compound; symmetry; theory; single-crystal elastic constant C12 [GPa]
CuBTe5P3S9; No. 129; ML-r2SCAN meta-GGA; 13
Sr6CuGe7Au2; No. 76; ML-r2SCAN meta-GGA; 32
lead scandium telluride (PbSc3Te6); No. 12; ML-r2SCAN meta-GGA; 22
Pu3Zr3W2Se4S12; No. 204; ML-r²SCAN+rVV10; 34
NaHf6Ag2H6N9O3; Imm2; ML-r²SCAN+rVV10; 73
Mg7Sc8NiAu32 intermetallic; No. 71; ML-r2SCAN meta-GGA; 103
Sr2Sc4P3O2; No. 139; ML-r2SCAN meta-GGA; 62
MgMnLi6 intermetallic; No. 25; ML-r2SCAN meta-GGA; 12
BaRhAu intermetallic; No. 129; ML-r²SCAN+rVV10; 46
Ca2SnIn8 intermetallic; No. 123; ML-r2SCAN meta-GGA; 30
AgCd2IrO6; R3; ML-r2SCAN meta-GGA; 121
radium manganese titanium oxide (Ra3MnTi2O8); No. 164; ML-r²SCAN+U; 59
La8In9Te6IrSe4; No. 123; ML-r²SCAN+rVV10; 42
silver lead oxide (Ag2PbO3); No. 36; ML-r2SCAN meta-GGA; 71
MgFe; Cmme; ML-r2SCAN meta-GGA; 37
Ca3SeO6; No. 14; ML-r2SCAN meta-GGA; 104
potassium thallium indium selenide (KTlIn2Se4); No. 97; ML-r²SCAN+rVV10; 18
calcium manganese aluminum arsenide (CaMnAlAs2); No. 119; ML-r2SCAN meta-GGA; 33
yttrium iridium germanide (Y2Ir2Ge3); No. 12; ML-r2SCAN meta-GGA; 91
LaTiAg3RhO6; No. 6; ML-r²SCAN+U; 87
Y2Ni4SbPC2; No. 82; ML-r2SCAN meta-GGA; 101
YAl2Ga2WC4; No. 69; ML-r2SCAN meta-GGA; 82
hafnium tantalum cobalt phosphide (Hf2Ta2CoP2); No. 6; ML-r2SCAN meta-GGA; 142
Sc4InSiC2; No. 187; ML-r2SCAN meta-GGA; 64